Estimated by a model fitted to DFT

When the F–C complex (F<sub>i</sub>–C<sub>O</sub>) in rutile (TiO<sub>2</sub>) is calculated with surrogate HSE06 hybrid DFT, the pairing energy for (C<sub>O</sub>-F<sub>i</sub>)<sup>•••••</sup> from C<sub>O</sub><sup>••••••</sup> + F<sub>i</sub>′ (isolated defects minus complex) is 0.71 eV.
We ran surrogate HSE06 hybrid DFT on the vacancy–As complex (V<sub>Ga</sub>–As<sub>Ga</sub>) in GaAs and found that its pairing energy for (As<sub>Ga</sub>-V<sub>Ga</sub>)′′ from As<sub>Ga</sub><sup>•</sup> + V<sub>Ga</sub>′′′ (isolated defects minus complex) is 0.97 eV.
We ran surrogate HSE06 hybrid DFT on the Ta–N complex (Ta<sub>Zn</sub>–N<sub>O</sub>) in ZnO and found that its pairing energy for (N<sub>O</sub>-Ta<sub>Zn</sub>)<sup>•</sup> from N<sub>O</sub>′ + Ta<sub>Zn</sub><sup>••</sup> (isolated defects minus complex) is 1.64 eV.
When C on In's site next to Na on In's site in zinc-blende InP (space group F-43m) is calculated with estimated HSE06 hybrid DFT, the pairing energy for neutral defects (isolated defects minus complex) is 2.18 eV.
We ran surrogate HSE06 hybrid DFT on the F–Cr complex (F<sub>i</sub>–Cr<sub>i</sub>) in alpha-Al<sub>2</sub>O<sub>3</sub> (remark: shallow levels aren't counted) and found that its donor ionization energy (1+/0) is 4.03 eV.
When Mn on Sc's site next to Zr on Sc's site in cubic Sc2O3 (space group Ia-3) is calculated with ML-predicted HSE06 hybrid DFT (remark: shallow levels aren't counted), the E(1+/0) - E<sub>VBM</sub> is 2.62 eV.
When the Zr–Hf complex (Zr<sub>Si</sub>–Hf<sub>Si</sub>) in β-Si<sub>3</sub>N<sub>4</sub> (space group P6<sub>3</sub>/m) is calculated with surrogate HSE06 hybrid DFT, the pairing energy for (Hf<sub>Si</sub>-Zr<sub>Si</sub>)′ from Hf<sub>Si</sub><sup>×</sup> + Zr<sub>Si</sub>′ (isolated defects minus complex) is 0.43 eV.
When the Mg–Ca complex (Mg<sub>Ga</sub>–Ca<sub>Ga</sub>) in monoclinic Ga<sub>2</sub>O<sub>3</sub> is calculated with surrogate HSE06 hybrid DFT (remark: shallow levels aren't counted), the E(1−/2−) - E<sub>VBM</sub> is 1.47 eV.
When the Mg–Hf complex (Mg<sub>Ga</sub>–Hf<sub>Ga</sub>) in GaN is calculated with ML-predicted HSE06 hybrid DFT, the pairing energy for Fermi level at the valence band maximum (isolated defects minus complex) is 0.41 eV.
We ran ML-estimated HSE06 hybrid DFT on the Fe–In complex (Fe<sub>i</sub>–In<sub>Y</sub>) in bixbyite Y<sub>2</sub>O<sub>3</sub> and found that its pairing energy for (In<sub>Y</sub>-Fe<sub>i</sub>)<sup>•</sup> from In<sub>Y</sub><sup>×</sup> + Fe<sub>i</sub><sup>•</sup> (isolated defects minus complex) is 0.28 eV.
When diffusion of Si-site Zr via Si vacancies in SiC (space group P6<sub>3</sub>mc) (4H, doubly positive) is calculated with ML-predicted r2SCAN meta-GGA, the migration barrier is 5.17 eV.
When diffusion of Al-site Si via Al vacancies in AlAs (doubly negative) is calculated with ML-HSE06 hybrid DFT, the migration barrier is 2.42 eV.
When Ca on Zn's site next to Mg on Ga's site in InGaZnO4 (space group P2/m) (an ordered alloy) is calculated with estimated HSE06 hybrid DFT (remark: shallow levels aren't counted), the E(1+/0) - E<sub>VBM</sub> is 0.12 eV.
We ran ML-predicted r2SCAN meta-GGA on diffusion of Si-site Cu via Si vacancies in Si (net charge 0) and found that its migration barrier is 1.07 eV.
We ran ML-HSE06 hybrid DFT on the Mg–Li complex (Mg<sub>Ge</sub>–Li<sub>Ge</sub>) in α-quartz GeO<sub>2</sub> (remark: shallow levels aren't counted) and found that its E(3−/4−) - E<sub>VBM</sub> is 4.74 eV.
We ran ML-estimated HSE06 hybrid DFT on the Sn–Ga complex (Sn<sub>Si</sub>–Ga<sub>Si</sub>) in alpha-quartz SiO<sub>2</sub> (space group P3<sub>2</sub>21) (remark: shallow levels aren't counted) and found that its E(1+/0) - E<sub>VBM</sub> is 0.16 eV.
We ran ML-HSE06 hybrid DFT on the Cu–Al complex (Cu<sub>Hf</sub>–Al<sub>Hf</sub>) in HfSiO<sub>4</sub> (space group I4<sub>1</sub>/amd) (remark: shallow levels aren't counted) and found that its E<sub>CBM</sub> - E(2−/3−) is 4.76 eV.
We ran ML-predicted HSE06 hybrid DFT on Re on Sn's site next to a vacancy of Sn in rutile SnO2 (space group P42/mnm) and found that its pairing energy for (Re<sub>Sn</sub>-V<sub>Sn</sub>)<sup>×</sup> from Re<sub>Sn</sub><sup>•</sup> + V<sub>Sn</sub>′ (isolated defects minus complex) is 4.12 eV.
We ran ML-predicted r2SCAN meta-GGA on Br interstitial migration in YF<sub>3</sub> (space group Pnma) (orthorhombic, singly positive) and found that its migration barrier is 0.92 eV.
When the O–Re complex (O<sub>i</sub>–Re<sub>B</sub>) in c-BN is calculated with ML-HSE06 hybrid DFT (remark: shallow levels aren't counted), the E<sub>CBM</sub> - E(1−/2−) is 0.43 eV.
We ran ML-estimated r2SCAN meta-GGA on N interstitial migration in LiTaO<sub>3</sub> (space group R3c) (rhombohedral, singly positive) and found that its migration barrier is 1.26 eV.
When the Mn–Nb complex (Mn<sub>i</sub>–Nb<sub>Ce</sub>) in cubic CeO<sub>2</sub> is calculated with ML-HSE06 hybrid DFT (remark: shallow levels aren't counted), the E<sub>CBM</sub> - E(3+/2+) is 1.51 eV.
When Mg on Zr's site next to N on O's site in HfZrO4 (space group Pc) (an ordered alloy) is calculated with ML-HSE06 hybrid DFT, the pairing energy for Fermi level at the host's own trapped hole's level (isolated defects minus complex) is 1.16 eV.
We ran estimated HSE06 hybrid DFT on Ga on Mo's site next to Li on Mo's site in 2H-MoS2 (space group P63/mmc) (remark: shallow levels aren't counted) and found that its E(1−/2−) - E<sub>VBM</sub> is 0.56 eV.
When the Mn–C complex (Mn<sub>In</sub>–C<sub>O</sub>) in bixbyite In<sub>2</sub>O<sub>3</sub> (space group Ia-3) is calculated with ML-predicted HSE06 hybrid DFT, the pairing energy for Fermi level at the host's own trapped hole's level (isolated defects minus complex) is -1.32 eV.
We ran estimated HSE06 hybrid DFT on C on Se's site next to a vacancy of Zn in zinc-blende ZnSe (space group F-43m) and found that its pairing energy for (C<sub>Se</sub>-V<sub>Zn</sub>)′′′ from C<sub>Se</sub>′ + V<sub>Zn</sub>′′ (isolated defects minus complex) is -0.83 eV.
When the H–N complex (H<sub>i</sub>–N<sub>Sb</sub>) in GaSb is calculated with ML-estimated HSE06 hybrid DFT, the pairing energy for Fermi level at the valence band maximum (isolated defects minus complex) is 1.31 eV.
When Be interstitial migration in SnO (space group P4/nmm) (tetragonal, doubly positive) is calculated with ML-estimated HSE06 hybrid DFT, the migration barrier is 0.63 eV.
We ran ML-estimated r2SCAN meta-GGA on diffusion of C-site W via C vacancies in TiC (space group Fm-3m) (rock-salt) and found that its migration barrier is 4.59 eV.
We ran ML-estimated HSE06 hybrid DFT on the C–B complex (C<sub>O</sub>–B<sub>Zr</sub>) in monoclinic ZrO<sub>2</sub> (space group P2<sub>1</sub>/c) (remark: shallow levels aren't counted) and found that its E<sub>CBM</sub> - E(3+/1+) is 2.03 eV.
We ran ML-predicted HSE06 hybrid DFT on the F–As complex (F<sub>O</sub>–As<sub>O</sub>) in hexagonal La<sub>2</sub>O<sub>3</sub> (space group P-3m1) (remark: shallow levels aren't counted) and found that its E(0/2−) - E<sub>VBM</sub> is 4.93 eV.
When the Sn–P complex (Sn<sub>Zn</sub>–P<sub>Zn</sub>) in sphalerite (ZnS) is calculated with ML-estimated HSE06 hybrid DFT, the pairing energy for (P<sub>Zn</sub>-Sn<sub>Zn</sub>)′ from P<sub>Zn</sub>′ + Sn<sub>Zn</sub><sup>×</sup> (isolated defects minus complex) is 0.65 eV.